Estimated by a model fitted to DFT

Compound & Theory & Remark & Work of separation [J/m²] \\
\hline
VNi$_{3}$(101) covered by Ta(111) & ML-r2SCAN+rVV10 & - & 5.64 \\
Ta$_{5}$B$_{6}$(010) covered by IrO$_{2}$(100) & ML-r2SCAN+rVV10 & - & 4.08 \\
C2/c Cu6Sn5(100) on R-3c Ba3W2O9(01-12) & ML-r2SCAN+rVV10 & this method failed a lab check: work of separation & 0.57 \\
Pd(111)/Al-ended V$_{2}$AlC(0001) (211 MAX type) & ML-r2SCAN+rVV10 & this method has passed no lab check, and failed one on pairs that react & 4.93 \\
monoclinic MoO$_{2}$(010) covered by Ti$_{3}$Al(0001) & ML-r2SCAN+rVV10 & - & 4.35 \\
BiInO$_{3}$(100) covered by SrNbO$_{3}$(100) & ML-r2SCAN+rVV10 & this method failed a lab check: work of separation & 3 \\
orthorhombic LaCrO₃(001) on a cubic AlP(110) substrate & ML-r2SCAN+rVV10 & - & 2.16 \\
CdF$_{2}$(111) covered by Bi$_{2}$Te$_{2}$S(0001) & ML-r2SCAN+rVV10 & - & 0.28 \\
Pm-3m Sr3SnO(100) on I4/mcm Ni2B(211) & ML-r2SCAN+rVV10 & - & 2.24 \\
Ba$_{3}$MgNb$_{2}$O$_{9}$(11$\bar{2}$0) covered by Ti$_{5}$Se$_{4}$(100) & ML-r2SCAN+rVV10 & this method failed a lab check: work of separation & 1.1 \\
Pt(111) covered by Ta$_{2}$C(01$\bar{1}$1) & ML-r2SCAN+rVV10 & - & 4.83 \\
GaSb(110) covered by TmNiSb(110) & ML-r2SCAN+rVV10 & - & 1.94 \\
I41/amd ScPO4(100) on Ibam Ba2ZnSb2(110) & ML-r2SCAN+rVV10 & - & 0.51 \\
HfSe$_{2}$(0001) covered by SnO$_{2}$(100) & ML-r2SCAN+rVV10 & - & 0.29 \\
ZnGa$_{2}$O$_{4}$(100) covered by Sr$_{3}$As$_{4}$(110) & ML-r2SCAN+rVV10 & - & 1.62 \\
MoSe$_{2}$(0001) covered by MgAl$_{2}$Se$_{4}$(0001) & ML-r2SCAN+rVV10 & - & 0.25 \\